Machine-learning estimates, not calculations

{"compound": "wurtzite GaN", "space_group": "P63mc", "system": "interstitial F next to interstitial Na", "method": "ML-estimated HSE06", "binding energy (positive if they attract) (between neutral defects) [eV]": 3.37}
{"compound": "4H-carborundum", "system": "Cl-Co pair (ClC–CoSi)", "method": "ML-estimated HSE06", "binding energy (positive if they attract) (Cl_C(+3) + Co_Si(-1) → Cl_C–Co_Si(+2)) [eV]": 2.52}
{"compound": "beta-trisilicon tetranitride", "space_group": "P6_3/m", "system": "Zr-O pair (Zr_{Si}–O_{i})", "method": "ML-predicted HSE06", "binding energy (positive if they attract) (between neutral defects) [eV]": 0.95}
{"compound": "monoclinic HfO2", "space_group": "P21/c", "system": "Y on Hf's site next to interstitial O", "method": "ML-estimated HSE06", "binding energy (positive if they attract) (Y_Hf(-1) + O_i(0) → Y_Hf–O_i(-1)) [eV]": 0.34}
{"compound": "wurtzite aluminium nitride", "system": "Sb-Y pair (SbAl–YAl)", "method": "ML-estimated HSE06", "binding energy (positive if they attract) (Sb_Al(+2) + Y_Al(0) → Sb_Al–Y_Al(+2)) [eV]": 0.05}
{"compound": "diamond cubic elemental silicon", "space_group": "Fd-3m", "system": "Zr-Li pair (Zr_{Si}–Li_{i})", "method": "surrogate HSE06", "binding energy (positive if they attract) (Zr_Si(0) + Li_i(+1) → Zr_Si–Li_i(+1)) [eV]": 0.18}
{"compound": "cubic boron nitride", "system": "defect pair of substitutional C on the B site and a vanadium interstitial defect", "method": "ML-predicted HSE06", "binding energy (positive if they attract) (C_B(+1) + vanadium_i(0) → C_B–vanadium_i(+1)) [eV]": 1.77}
{"compound": "monoclinic zirconium(IV) oxide", "space_group": "P2_1/c", "system": "S-O pair (S_{O}–O_{i})", "method": "ML-HSE06", "binding energy (positive if they attract) (Fermi level at the host's own trapped hole's level) [eV]": 0.82}
{"compound": "HfZrO4", "space_group": "Pc", "system": "Be on Zr's site next to In on Hf's site, an ordered alloy", "method": "estimated HSE06", "binding energy (positive if they attract) (between neutral defects) [eV]": 1.22}
{"compound": "diamond-cubic Ge", "space_group": "Fd-3m", "system": "Bi on Ge's site next to Cr on Ge's site", "method": "estimated HSE06", "binding energy (positive if they attract) (Bi_Ge(+1) + Cr_Ge(0) → Bi_Ge–Cr_Ge(+1)) [eV]": 0.28}
{"compound": "theta-Al2O3", "space_group": "C2/m", "system": "Hf on Al's site next to interstitial K", "method": "ML-HSE06", "binding energy (positive if they attract) (Hf_Al(-1) + K_i(+1) + e⁻ → Hf_Al–K_i(-1)) [eV]": 1.15}
{"compound": "CuAu-I ordered InGaAs2", "space_group": "P-4m2", "system": "Fe on In's site next to Y on In's site, an ordered alloy", "method": "ML-HSE06", "binding energy (positive if they attract) (Fe_In(-1) + Y_In(0) → Fe_In–Y_In(-1)) [eV]": 0.04}
{"compound": "anatase TiO2", "space_group": "I41/amd", "system": "C on Ti's site next to interstitial Co", "method": "ML-estimated HSE06", "binding energy (positive if they attract) (between neutral defects) [eV]": 0.89}
{"compound": "sinoite (disilicon dinitride oxide)", "system": "Re-Cl pair (Re_{Si}–Cl_{i})", "method": "estimated HSE06", "binding energy (positive if they attract) (Re_Si(+1) + Cl_i(0) → Re_Si–Cl_i(+1)) [eV]": 1.36}
{"compound": "zinc-blende GaAs", "space_group": "F-43m", "system": "La on Ga's site next to Ni on Ga's site", "method": "ML-HSE06", "binding energy (positive if they attract) (between neutral defects) [eV]": 0.12}
{"compound": "cassiterite (SnO2)", "system": "Mg on Sn's site next to Re on Sn's site", "method": "estimated HSE06", "binding energy (positive if they attract) (Fermi level at the valence band's top) [eV]": 0.48}